Q: What does ML-r2SCAN+rVV10 with HSE06 band edges give for a tetragonal copper gallium diselenide (110)/tetragonal copper gallium sulfide (110) junction?
A: The barrier height for holes going from CuGaSe$_{2}$ to CuGaS$_{2}$ is 0.38 eV.

Task: estimate the ML-r2SCAN+rVV10 with HSE06 band edges result for a cubic strontium chloride (111)/cubic germanium(111) junction.
Answer: barrier height for holes going from SrCl$_{2}$ to Ge -3.73 eV

Q: What does ML-r2SCAN+rVV10 with HSE06 band edges give for Fm-3m LiF(100) on Pmn21 Ag3AsS4(010)?
A: The barrier height for holes going from LiF to Ag$_{3}$AsS$_{4}$ is -3.50 eV.

Q: What does ML-r2SCAN+rVV10 with HSE06 band edges give for an anti-K2NiF4-type Ca$_{4}$P$_{2}$O(101)/tetragonal bismuth oxyselenide (103) junction?
A: The barrier height for holes going from Ca$_{4}$P$_{2}$O to Bi$_{2}$O$_{2}$Se is 0.78 eV.

Task: estimate the ML-r2SCAN+rVV10 with HSE06 band edges result for Pnma TcP3(100) on C2/c ZnSiO3(100).
Answer: barrier height for holes going from TcP$_{3}$ to ZnSiO$_{3}$ 2.50 eV

Q: What does ML-r2SCAN+rVV10 with HSE06 band edges give for a tetragonal tin monoxide (001)/tetragonal strontium orthotitanate (001) junction?
A: The barrier height for holes going from SnO to Sr$_{2}$TiO$_{4}$ is 0.83 eV.

Task: estimate the ML-r2SCAN+rVV10 with HSE06 band edges result for a NaCl-type potassium iodide (100)/cubic indium phosphide (110) junction, lattice match 2.
Answer: barrier height for holes going from KI to InP -1.31 eV

Q: What does ML-r2SCAN+rVV10 with HSE06 band edges give for F-43m BN(110) on P42/mnm MgF2(101), fit 2?
A: The barrier height for holes going from BN to MgF$_{2}$ is 4.06 eV.